Properties predicted by machine learning for known or invented materials.

The (10-10) surface of Zr4Fe8Si3Rh2 (P6/mmm) was studied in ML-RPBE, where its adsorption energy of N by RPBE equals -2.1 eV.

Sb at the Sn position in kesterite SnZnAg2S4 was studied in ML-HSE06 (remark: further charges may be stable), where its transition level above valence band (+1/0) equals 1.1 eV.

The (001) surface of Be2Ti3Si3 (Cmcm) was studied in ML-r2SCAN, where its surface energy equals 2.0 J/m2.

Y3Bi3GeSe8 (R-3m) was studied in ML-r²SCAN+rVV10 (remark: without LO-TO splitting), where its highest zone-center phonon equals 197 cm-1.

CsPt (P4/mmm) was studied in ML-r²SCAN, from the Fermi surface, where its mean plasma frequency equals 4.2 eV.

orthorhombic FeP2(010) grown on rhombohedral Ca2PI(10-11) was studied in ML-r²SCAN+rVV10 (remark: this method failed a lab check), where its work of separation equals 0.6 J/m².

YGa6 on 6H-SiC(000-1) was studied in ML-r2SCAN, where its interface energy equals 1.4 J/m².

a crystalline Ni3Ti/a-Al2O3 stack was studied in ML-r2SCAN (remark: a learned potential made the glass), where its unrelaxed work of separation equals 3.0 J/m².

Within ML-HSE06, PdSr4O6 (R-3c) is found to have a formation energy of -2.3 eV/atom.

BiYCaSe4 (P2/m) was studied in ML-r²SCAN+rVV10, where its shear modulus equals 27 GPa.

The (010) surface of HgZnCa2Sr4Te8 (Cm) was studied in ML-r2SCAN, where its surface energy equals 0.4 J/m2.

Within ML-r²SCAN+rVV10 with HSE06 band edges, hexagonal Tc(10-10) on top of triclinic HfZrO4(101) [baddeleyite (-101)] (remark: this method failed a lab check) is found to have an electron barrier of 1.6 eV.